# Values estimated by a neural network for materials that may not exist (not first-principles results)

With ML-r2SCAN+rVV10, we obtain for the (110) surface of CTe2 (space group I-42d) a surface energy per unit area of 0.28 J/m².
Calculations on the (114) Au3Ir6MoSr39 surface (space group #115) with ML-DFT-r2SCAN yield a surface energy per unit area of 0.41 J/m².
Calculations on the (101) surface of SrBi2P2O9 (space group I4/mmm) with ML-DFT-r2SCAN yield a surface energy per unit area of 0.61 J/m².
Calculations on the (211) Zn3Zr3N surface (space group #227) with ML-r2SCAN+rVV10 yield a surface energy per unit area of 2.17 J/m².
With ML-DFT-r2SCAN, we obtain for the (100) Pt4CaFe5 surface (space group #83) a surface energy per unit area of 1.65 J/m².
Calculations on the (111) surface plane of tantalum(IV) chloride (TaCl4) (space group #12) with ML-r2SCAN+rVV10 yield a surface energy per unit area of 0.19 J/m².
Calculations on the (101) C18H17F3N2 surface (space group #2) with ML-r2SCAN+rVV10 yield a surface energy per unit area of 0.11 J/m².
Calculations on the (11-20) Bi4ZnNiMg2Sm2 surface (space group #156) with ML-r2SCAN+rVV10 yield a surface energy per unit area of 0.86 J/m².
With ML-RPBE, we obtain for the (10-17) surface of In2BiTe (space group R-3m) a surface energy per unit area of 0.15 J/m².
With ML-r2SCAN+rVV10, we obtain for the (121) SnCaS3 surface (space group #62) a surface energy per unit area of 0.64 J/m².
With ML-r2SCAN+rVV10, we obtain for the (201) Pd4Ag2Pt3 surface (space group #8) a surface energy per unit area of 1.91 J/m².
Calculations on the (010) Ge6N3As surface (space group #6) with ML-r2SCAN+rVV10 yield a surface energy per unit area of 1.22 J/m².
With ML-r2SCAN+U, we obtain for the (10-1) Lu2NiO5 surface (space group #12) a surface energy per unit area of 1.16 J/m².
With ML-DFT-r2SCAN, we obtain for the (100) Zn2RuSc surface (space group #139) a surface energy per unit area of 1.56 J/m².
Calculations on the (100) SnZrBi2S6 surface (space group #36) with ML-DFT-r2SCAN yield a surface energy per unit area of 0.21 J/m².
With ML-DFT-r2SCAN, we obtain for the (211) B2 RhHf surface a surface energy per unit area of 1.76 J/m².